Rough figures, taken from calculations and perturbed at random.

Approximate DFT-HSE06 predicts the binding energy (positive if they attract) (between neutral defects) for Ag on Zn's site next to a vacancy of Zn in zinc-blende ZnS (F-43m) (remark: the host may rearrange around Ag_Zn–v_Zn(0); Ag_Zn–v_Zn can rearrange into a lower defect) to be 0.46 eV.
In the case of a Li–Ga defect pair (Li(Mg)–Ga(Mg)) in MgO, the binding energy (positive if they attract) (Ga_Mg(-1) + Li_Mg(-1) → Ga_Mg–Li_Mg(-2)) from approximate DFT-r2SCAN is about -0.5 eV.
Property: transition level below conduction band (0/-1); system: a Mg-on-Al substitution (Mg(Al)) in rhombohedral LaAlO3 (R-3c, #167); approximate DFT-HSE06 value: 5.71 eV.
Using approximate r2SCAN with HSE06 band edges, we find that the hole barrier for the LaPt5/InAlAs2(001) interface (remark: this method failed its lab check) is about 0.4 eV.
In the approximate r2SCAN+rVV10 with HSE06 band edges description of a monoclinic Hf2Te(001)/rhombohedral InSe(0001) stack (remark: this method failed a lab check: a barrier's change between two metals on one substrate), the electron barrier is 0.0 eV.
For the vacancy formation energy for vacancy-mediated Au diffusion on the Cu sublattice in Cu, the approximate DFT-r2SCAN value is 1.1 eV.
